{"compound": "KSrAsS4", "space_group": "Pnma", "method": "ML-r2SCAN+rVV10", "minimum lattice thermal conductivity [W/mK]": 0.448}
{"compound": "Sr5Zn6Ni5Ge3 (strontium zinc nickel germanide)", "space_group": "P21/m, #11", "method": "ML-DFT-r2SCAN", "remark": "probably metallic, and in good metals electrons carry most of the heat", "minimum lattice thermal conductivity [W/mK]": 0.623}
{"compound": "W-Pd-Rh compound WPd4Rh4", "space_group": "I4/mmm, #139", "method": "ML-DFT-r2SCAN", "remark": "probably metallic, and in good metals electrons carry most of the heat", "minimum lattice thermal conductivity [W/mK]": 1.04}
{"compound": "Y4TiO4Se4", "space_group": "C2/m", "method": "ML-DFT-r2SCAN", "minimum lattice thermal conductivity [W/mK]": 0.86}